According to ML-r2SCAN, NbC on a ZnO(000-1) substrate has a specific interface energy γi of -1.6 J/m2.

At the ML-r2SCAN level, Co on an AlGaN2(000-1) substrate shows a specific interface energy γi of 2.9 J/m2.

According to ML-r2SCAN, NbSn2 on an InAlP2(001) substrate has a specific interface energy γi of 0.8 J/m2.

According to ML-r2SCAN, YCu5 on an AlAs(001) substrate has a specific interface energy γi of 0.3 J/m2.